ML-r2SCAN with HSE06 band edges gives LaPb3 on GaN(0001) (remark: this method failed a lab check) an electron Schottky barrier of 0.98 eV.

ML-r2SCAN gives orthorhombic LaAlN$_2$ [P2$_1$2$_1$2$_1$, No. 19] a static ε$_r$ of 23.9.